CuBeGaSe3 [Cc] | ML-r2SCAN | estimated logarithmic volume derivative of the minimum direct bandgap -5.27 eV
SrCaMnTe$_3$ [Cmcm, #63] | ML-r2SCAN+rVV10 and r2SCAN | vibrational frequency with the highest IR intensity 150 1/cm
RbY5Mg2SnSe12 [P21/c] | ML-r2SCAN+rVV10 shifted to the HSE06 gap | estimated excess of the optical onset over the energy gap 0.266 eV
Fm$\bar{3}$m ScSe(100) on top of R$\bar{3}$ ZnPtF$_6$(01$\bar{1}$2) | ML-r2SCAN+rVV10 with HSE06 band edges (remark: this method failed a lab check) | Schottky barrier height for holes 3.22 eV
KScO$_2$ [R$\bar{3}$m, #166] | ML-r2SCAN | sum of IR intensities 3172 km/mol
Ni3Sb on AlGaN2(000-1) | ML-r2SCAN with HSE06 band edges (remark: this method failed a lab check) | Schottky barrier height for holes 1.70 eV
In2RhO [P3m1] | ML-r2SCAN | bulk resistivity times mean free path along the axis where the product is largest 53 ×10⁻¹⁶ Ω m²
MgMnCr4Se8 [F-43m] | ML-r2SCAN and HSE06 | maximum longitudinal piezoelectric coefficient d$_{33}$* 1.0 pC/N
LaScSiS$_5$ [P2$_1$, #4] | ML-r2SCAN+rVV10 and r2SCAN | maximum energy harvesting figure of merit 1.41 GPa
MnCu$_7$ [P2$_1$/c, #14] | ML-r2SCAN | spin polarization at the Fermi level -10 %
Be$_7$C$_2$N$_2$ [P$\bar{4}$m2, #115] | ML-r2SCAN | vibrational free energy F$_{vib}$ at T = 100 K 117.0 meV/atom
LiAl$_4$InSiO$_{10}$ [P$\bar{1}$, #2] | ML-HSE06 | electronic polarizability 15.7 Å³ per formula unit
Co$_7$Ba$_2$NiN$_4$ [Imm2, #44] | ML-r2SCAN | magnetisation μ$_{0M}$ 0.026 T
La6SnP2Se3 [C2/m] | ML-r2SCAN+rVV10 | universal anisotropy factor A$_U$ 1.55
RbCuCl$_3$ [P2$_1$/c, #14] | ML-r2SCAN+rVV10 | linear pressure coefficient of E$_g$ -57 meV/GPa
Sr2Rh3Sb [P63/mmc] | ML-r2SCAN | bulk resistivity times mean free path along the axis where the product is largest 26.8 ×10⁻¹⁶ Ω m²